Estimated by a model fitted to DFT

Formula, Symmetry, System, Functional, Remark, Transition level above valence band (-4/-5) [eV]
monoclinic hafnium dioxide, "P2₁/c, #14", silicon-sodium pair (Si_O–Na_Hf), estimated HSE, shallow levels aren't counted, 4.5